Formula & Space group & Method & Optical birefringence (λ → ∞) \\
\hline
Sr4CrIrO8 & C2/m & ML-r²SCAN+U shifted to the HSE06 gap & 0.46 \\
SrCuGe2O6 & P21/c & ML-r²SCAN shifted to the HSE06 gap & 0.055 \\
Tc3NiTeO10 & P-1 & ML-r²SCAN+U shifted to the HSE06 gap & 0.34 \\
NaK2GdCl6 & P21/c & ML-r²SCAN+rVV10 shifted to the HSE06 gap & 0.0042 \\
C7H6Ga2In3 & P21/c & ML-r²SCAN+rVV10 shifted to the HSE06 gap & 0.195 \\
AgPS4 & P-1 & ML-r²SCAN+rVV10 shifted to the HSE06 gap & 1.05 \\
CaSiAg6SnS8 & I41md & ML-r²SCAN+rVV10 shifted to the HSE06 gap & 0.040 \\
Ba2O(N3)F & C2/c & ML-r²SCAN+rVV10 shifted to the HSE06 gap & 0.237 \\
FeAs3(PO4)4 & Pm & ML-r²SCAN+U shifted to the HSE06 gap & 0.092 \\
Bi4TaO8Br & P4/mmm & ML-r²SCAN shifted to the HSE06 gap & 0.079 \\
C4H8CaCl2N8 & P21/c & ML-r²SCAN+rVV10 shifted to the HSE06 gap & 0.180 \\
PbBeF4 & Pnma & ML-r²SCAN+rVV10 shifted to the HSE06 gap & 0.0135 \\
RbPTeO5 & P-1 & ML-r²SCAN shifted to the HSE06 gap & 0.104 \\
C18H17Mn2VO5 & P1 & ML-r²SCAN+rVV10 shifted to the HSE06 gap & 0.065 \\
BaClSeI & Cmme & ML-r²SCAN shifted to the HSE06 gap & 0.249 \\
RbPPoO5 & C2/c & ML-r²SCAN shifted to the HSE06 gap & 0.098 \\
CaV2GeF8 & P2/m & ML-r²SCAN shifted to the HSE06 gap & 0.069 \\
NbNi3O2(SeO3)2Cl & Pmmn & ML-r²SCAN+rVV10 shifted to the HSE06 gap & 0.101 \\
Ac3AsSe3 & R3c & ML-r²SCAN shifted to the HSE06 gap & 0.029 \\
Na5InF8 & C2/m & ML-r²SCAN shifted to the HSE06 gap & 0.0073 \\
B12H8F2OS & P-1 & ML-r²SCAN+rVV10 shifted to the HSE06 gap & 0.168 \\
Zn2BaCl6 & C2/c & ML-r²SCAN+rVV10 shifted to the HSE06 gap & 0.028 \\
CaHfMoO6 & P42nm & ML-r²SCAN shifted to the HSE06 gap & 0.050 \\
Ra2Sr3La5B5S20 & P21/m & ML-r²SCAN shifted to the HSE06 gap & 0.032 \\